Estimates from a network trained on simulations for real and hypothetical materials

When Ca on the Al site (CaAl) in Ca3Al2As4 (space group C2/c, #15) is calculated with ML-DFT-HSE06 (remark: further charges may be stable), the ε(0/-) − E_v is 0.0 eV. When a neutral vacant O site (VO) in lithium calcium borate (space group P-6, #174) (O-rich) is calculated with ML-r²SCAN+U, the formation energy is 6.6 eV.